Read every value below as a machine-learned estimate of what the stated method would give, not as a calculation or measurement. Some random noise has been added.

For Zr at a site normally held by Ge and a single N interstitial in adjacent positions in the SiGe, ordered as zinc blende (the real alloy is random) lattice, the pairing energy (isolated neutral defects minus neutral pair, positive if bound) at the ML-predicted HSE06 level of theory is 2.33 eV.
The trapping energy (energy released when the neutral cluster binds one more neutral interstitial) for the complex formed when the F interstitial joins a cluster of three S substituted next to a vacancy in germanium, according to ML-predicted HSE06, is about 2.25 eV.
System: germanium containing one Co atom in an interstitial position attached to a vacancy with four Sn on neighbouring lattice sites; functional: ML-predicted HSE06; capture energy (drop in energy on adding one neutral interstitial to the neutral cluster): 1.69 eV.
The pair binding energy (energy of the isolated neutral defects minus that of the neutral pair) that ML-predicted HSE06 assigns to Cd substituting for Ge and a single vacancy side by side in germanium is about 1.74 eV.
For an interstitial N atom as a nearest neighbour of an interstitial Cr atom in Si (Fd-3m) (remark: all defects neutral), we find the ML-predicted HSE06 pair binding energy to be 1.75 eV.
According to ML-predicted HSE06, the neutral binding energy (referenced to the two isolated neutral defects, positive if pairing is favoured) for SiGe, ordered as zinc blende (the real alloy is random) with Ta on the Ge sublattice sitting right next to an interstitial Zr atom equals 1.8 eV.
ML-predicted HSE06 association energy (energy released on pairing, with all species neutral) for a substitutional Sr atom directly beside substitutional O on the Ge site in germanium: 3.2 eV.
Result for the nearest-neighbour configuration of the N-on-Si substitution and an empty Si lattice site in SiGe, ML-predicted HSE06 level, pair dissociation energy (energy needed to split the neutral pair into isolated neutral defects): 1.07 eV.
System: Ge with interstitial Zr sitting right next to Br at a site normally held by Ge; functional: ML-predicted HSE06; pair binding energy (neutral charge states, negative if unbound): about 2.6 eV.
Question: For substitutional Na on the Si site adjacent to Y at a site normally held by Ge in SiGe, ordered as zinc blende (the real alloy is random), what is the pair binding strength (energy by which the neutral pair lies below its separate neutral constituents) in ML-predicted HSE06? Answer: about 3.2 eV.
For reference, the ML-predicted HSE06 association energy (energy released on pairing, with all species neutral) for the first-neighbour pair formed by Be on the Si sublattice and the Cr-on-Si substitution in Si (Fd-3m) is 0.60 eV.
ML-predicted HSE06 binding energy (neutral pair relative to its separate neutral parts, positive if bound) for Ge containing the Cd_Ge substitutional defect and the Pd_i defect as nearest neighbours: about 1.32 eV.
In this work, the neutral-state binding energy for the Se-on-Ge substitution and one Hf atom in an interstitial position in adjacent positions in the SiGe, ordered as zinc blende (the real alloy is random) lattice at the ML-predicted HSE06 level is 1.31 eV.
Method: ML-predicted HSE06; property: binding energy (separated minus paired, all defects neutral); structure: the nearest-neighbour configuration of interstitial Ni and one Ti atom in an interstitial position in germanium; value: 1.2 eV.
As for the Sb-on-Ge substitution immediately neighbouring H occupying one Ge site in Ge, the complex binding energy (sum of the two neutral formation energies minus that of the neutral pair) with ML-predicted HSE06 comes out at about 1.5 eV.
Result for an interstitial Au atom held at the Bi2V complex in silicon, ML-predicted HSE06 level, interstitial binding energy (relative to the existing neutral cluster and a distant neutral interstitial, positive if bound): 3.8 eV.
Modelling the nearest-neighbour pair of an empty Ge lattice site and substitutional Ba in germanium with ML-predicted HSE06, one finds that the defect-pair binding energy (all species neutral, positive for attraction) is 2.9 eV.
For an interstitial H atom added to a single B2V defect in silicon, the ML-predicted HSE06 interstitial detachment energy (cost of moving the added interstitial far from the cluster, all species neutral) is 2.7 eV.
